Neural-network predictions for materials that may not exist

crystal, space group, theory, remark, result
I4/mmm Sr3Ti2O7(001) on P2/c LuTaO4(010), -, ML-r²SCAN+rVV10, this method failed a lab check, interface separation energy 1.01 J/m^2
MnC4O5N, No. 15, ML-r2SCAN meta-GGA, -, predicted bandgap energy 2.11 eV